Estimates for ideal, clean interfaces

* WC(10-10) grown on TiIr3(100): ML-estimated r2SCAN+rVV10 ideal work of separation 5.67 J m⁻²
* Fm-3m TiC(100) on Pm-3m TiRe(110): ML-estimated r2SCAN+rVV10 ideal work of separation 4.61 J m⁻²
* Cmcm CaAg(001) on Pm-3n V3Ge(110): ML-estimated r2SCAN+rVV10 ideal work of separation 2.32 J m⁻²
* Ta4N5(100) grown on KSmS2(0001): ML-estimated r2SCAN+rVV10 (remark: this method failed a lab check: work of separation) ideal work of separation 1.04 J m⁻²
* Ni3Sn4(100) grown on Cs2S(100): ML-estimated r2SCAN+rVV10 (remark: this method failed a lab check: work of separation) ideal work of separation 0.67 J m⁻²
* SrSn(010) grown on AlN(10-10): ML-estimated r2SCAN+rVV10 (remark: this method failed a lab check: work of separation) ideal work of separation 1.55 J m⁻²
* SrF2(110) grown on NbFeSb(110): ML-estimated r2SCAN+rVV10 ideal work of separation 0.93 J m⁻²
* Si-terminated La2SiO5(010) with an Au(001) overlayer: ML-estimated r2SCAN+rVV10 (remark: this method failed a lab check: a work of adhesion's change between two substrates) ideal work of separation 0.71 J m⁻²
* rhombohedral LaAlO3(01-12) grown on TmOI(001): ML-estimated r2SCAN+rVV10 ideal work of separation 0.42 J m⁻²
* RuAl(110) on Pd2Si(0001) (Fe2P structure): ML-estimated r2SCAN+rVV10 (remark: this method has passed no lab check, and failed one on pairs that react) ideal work of separation 3.55 J m⁻²
* TaNi3(001) grown on AlP(110): ML-estimated r2SCAN+rVV10 (remark: this method failed a lab check: work of separation) ideal work of separation 2.65 J m⁻²
* P63/mmc CrSb(10-10) on Fd-3m SrPd2(100): ML-estimated r2SCAN+rVV10 ideal work of separation 1.93 J m⁻²
* Fm-3m La(100) on P42/mnm CoGa3(001): ML-estimated r2SCAN+rVV10 ideal work of separation 2.85 J m⁻²
* Pd3B(001) grown on ScB12(110): ML-estimated r2SCAN+rVV10 ideal work of separation 3.73 J m⁻²
* MgB2(0001) grown on BaI2(100): ML-estimated r2SCAN+rVV10 (remark: this method failed a lab check: work of separation) ideal work of separation 0.52 J m⁻²
* Fm-3m K2O(111) on P63mc BeO(10-10): ML-estimated r2SCAN+rVV10 ideal work of separation 0.4 J m⁻²
* Pnna GeAsSe(001) on Fd-3m Y2Ti2O7(100): ML-estimated r2SCAN+rVV10 ideal work of separation 0.32 J m⁻²
* Immm Nb3B4(001) on Pm-3m BaMoO3(100): ML-estimated r2SCAN+rVV10 ideal work of separation 3.2 J m⁻²
* Fm-3m Ca(111) on Cmcm Zr3AlN(001): ML-estimated r2SCAN+rVV10 ideal work of separation 1.68 J m⁻²
* VNi3(001) grown on TaSe3(001): ML-estimated r2SCAN+rVV10 ideal work of separation 2.17 J m⁻²
* P63/mmc Ti3Al(10-10) on Cmce Ga(100): ML-estimated r2SCAN+rVV10 ideal work of separation 3.04 J m⁻²
* Fm-3m ZrO2(110) on Pnma ScAlO3(100): ML-estimated r2SCAN+rVV10 ideal work of separation 2.42 J m⁻²
* LaNi2(111) grown on Ti2C(111): ML-estimated r2SCAN+rVV10 ideal work of separation 2.95 J m⁻²
* Zr5Al3C(10-11) grown on Ti6Ge5(011): ML-estimated r2SCAN+rVV10 ideal work of separation 3.99 J m⁻²
* P63/mmc Pt2B(10-10) on P4/mmm MnPd(110): ML-estimated r2SCAN+rVV10 ideal work of separation 3.34 J m⁻²
* BaNbO3(110) grown on Pd3Sn(111): ML-estimated r2SCAN+rVV10 ideal work of separation 1.21 J m⁻²
* P63/m Ti3Se4(11-20) on I4/m Ta4N5(100): ML-estimated r2SCAN+rVV10 ideal work of separation 1.36 J m⁻²
* Nb(100) grown on Ta2Se3(10-1): ML-estimated r2SCAN+rVV10 ideal work of separation 2.35 J m⁻²
* I41md NbP(103) on P-6m2 WN(10-10): ML-estimated r2SCAN+rVV10 ideal work of separation 1.21 J m⁻²
* Pm-3m RuAl(110) on R-3m BaNiF6(11-20): ML-estimated r2SCAN+rVV10 (remark: this method failed a lab check: work of separation) ideal work of separation 2.22 J m⁻²
* P63/mmc Ti3Al(0001) on P-3m1 MgBr2(0001): ML-estimated r2SCAN+rVV10 (remark: this method failed a lab check: work of separation) ideal work of separation 0.31 J m⁻²
* R-3m PtCoO2(01-12) on Cmc21 Sr2Nb2O7(010): ML-estimated r2SCAN+rVV10 (remark: this method failed a lab check: work of separation) ideal work of separation 0.81 J m⁻²